ML-r²SCAN with HSE06's shift predicts that a-Se₅₄Sb₄₃Ge₃ (remark: a learned potential made the glass; this method failed a lab check) has a predicted optical gap E_opt from Tauc extrapolation of 1.21 eV. ML-r²SCAN with HSE06's shift gives amorphous Lu18S82 (remark: a learned potential made the glass; this method failed a lab check) a predicted optical gap E_opt from Tauc extrapolation of 2.34 eV. ML-r²SCAN with HSE06's shift predicts that amorphous Si62Mg27Zr11 oxide (remark: a learned potential made the glass; this method failed a lab check) has a predicted optical gap E_opt from Tauc extrapolation of 5.85 eV. ML-r²SCAN with HSE06's shift predicts that a-S₄₈Te₃₈Sb₁₄ (remark: a learned potential made the glass; this method failed a lab check) has a predicted optical gap E_opt from Tauc extrapolation of 0.79 eV. ML-r²SCAN with HSE06's shift gives a-PbO-Ta₂O₅-Nb₂O₅-Bi₂O₃ (24.8 mol% Ta₂O₅, 12.1 mol% Nb₂O₅ and 5 mol% Bi₂O₃, balance PbO) (remark: a learned potential made the glass; this method failed a lab check) a predicted optical gap E_opt from Tauc extrapolation of 3.86 eV. ML-r²SCAN with HSE06's shift gives a-Ta₂O₅-B₂O₃-P₂O₅ (48 mol% B₂O₃ and 4 mol% P₂O₅, balance Ta₂O₅) (remark: a learned potential made the glass; this method failed a lab check) a predicted optical gap E_opt from Tauc extrapolation of 4.95 eV. ML-r²SCAN with HSE06's shift gives a-Ag₄₀Se₃₆Ga₂₄ (remark: a learned potential made the glass; this method failed a lab check) a predicted optical gap E_opt from Tauc extrapolation of 1.13 eV. ML-r²SCAN with HSE06's shift gives a-Na₂O-SrO-SiO₂ (39.4 mol% SrO and 14.6 mol% SiO₂, balance Na₂O) (remark: a learned potential made the glass; this method failed a lab check) a predicted optical gap E_opt from Tauc extrapolation of 3.52 eV. ML-r²SCAN with HSE06's shift predicts that a-Ta₂O₅-Al₂O₃-CaO (27.6 mol% Al₂O₃ and 9.5 mol% CaO, balance Ta₂O₅) (remark: a learned potential made the glass; this method failed a lab check) has a predicted optical gap E_opt from Tauc extrapolation of 4.82 eV. ML-r²SCAN with HSE06's shift predicts that a-Al₂O₃-La₂O₃-WO₃ (19.8 mol% WO₃ and 13.5 mol% La₂O₃, balance Al₂O₃) (remark: a learned potential made the glass; this method failed a lab check) has a predicted optical gap E_opt from Tauc extrapolation of 4.57 eV. ML-r²SCAN with HSE06's shift gives a-Te₀.₄₂Si₀.₂₉Ge₀.₂₉O₂ (remark: a learned potential made the glass; this method failed a lab check) a predicted optical gap E_opt from Tauc extrapolation of 3.99 eV. ML-r²SCAN with HSE06's shift gives a-La₂O₃-HfO₂-PbO-SiO₂ (37.9 mol% La₂O₃, 19.3 mol% PbO and 4.1 mol% SiO₂, balance HfO₂) (remark: a learned potential made the glass; this method failed a lab check) a predicted optical gap E_opt from Tauc extrapolation of 3.78 eV. ML-r²SCAN with HSE06's shift gives a-Nb₂O₅-HfO₂-Sc₂O₃ (40.3 mol% Nb₂O₅ and 14.7 mol% Sc₂O₃, balance HfO₂) (remark: a learned potential made the glass; this method failed a lab check) a predicted optical gap E_opt from Tauc extrapolation of 4.33 eV. ML-r²SCAN with HSE06's shift predicts that a-B₂O₃-SiO₂-Al₂O₃ (31.2 mol% B₂O₃ and 7.6 mol% Al₂O₃, balance SiO₂) (remark: a learned potential made the glass; this method failed a lab check) has a predicted optical gap E_opt from Tauc extrapolation of 7.77 eV. ML-r²SCAN with HSE06's shift gives a-As₅₂Se₄₈ (remark: a learned potential made the glass; this method failed a lab check) a predicted optical gap E_opt from Tauc extrapolation of 1.40 eV. ML-r²SCAN with HSE06's shift gives a-Sn₀.₅₃Y₀.₄₇O₀.₇₁N₀.₇₁ (remark: a learned potential made the glass; this method failed a lab check) a predicted optical gap E_opt from Tauc extrapolation of 2.43 eV. ML-r²SCAN with HSE06's shift predicts that a-Te₅₄Sb₂₈Ge₁₈ (remark: a learned potential made the glass; this method failed a lab check) has a predicted optical gap E_opt from Tauc extrapolation of 0.55 eV. ML-r²SCAN with HSE06's shift gives amorphous In11Se89 (remark: a learned potential made the glass; this method failed a lab check) a predicted optical gap E_opt from Tauc extrapolation of 1.29 eV. ML-r²SCAN with HSE06's shift predicts that a-Hf₀.₇Al₀.₂₂Zr₀.₀₈O₁.₁₉N₀.₄₆ (remark: a learned potential made the glass; this method failed a lab check) has a predicted optical gap E_opt from Tauc extrapolation of 3.77 eV. ML-r²SCAN with HSE06's shift predicts that a-CaO-Al₂O₃-SiO₂ (35.2 mol% SiO₂ and 21.2 mol% Al₂O₃, balance CaO) (remark: a learned potential made the glass; this method failed a lab check) has a predicted optical gap E_opt from Tauc extrapolation of 6.01 eV. ML-r²SCAN with HSE06's shift gives a-Al₂O₃-SiO₂-MgO-SrO (34.2 mol% Al₂O₃, 13.4 mol% MgO and 13.4 mol% SrO, balance SiO₂) (remark: a learned potential made the glass; this method failed a lab check) a predicted optical gap E_opt from Tauc extrapolation of 5.88 eV. ML-r²SCAN with HSE06's shift gives a-ZrO₂-SiO₂-HfO₂-Al₂O₃ (30.9 mol% SiO₂, 23.2 mol% HfO₂ and 10.5 mol% Al₂O₃, balance ZrO₂) (remark: a learned potential made the glass; this method failed a lab check) a predicted optical gap E_opt from Tauc extrapolation of 5.52 eV. ML-r²SCAN with HSE06's shift predicts that a-La₀.₅₂Al₀.₄₈O₁.₂₁N₀.₂ (remark: a learned potential made the glass; this method failed a lab check) has a predicted optical gap E_opt from Tauc extrapolation of 4.17 eV. ML-r²SCAN with HSE06's shift predicts that a-TiO₂-SrO-B₂O₃ (37.5 mol% SrO and 4.2 mol% B₂O₃, balance TiO₂) (remark: a learned potential made the glass; this method failed a lab check) has a predicted optical gap E_opt from Tauc extrapolation of 4.45 eV.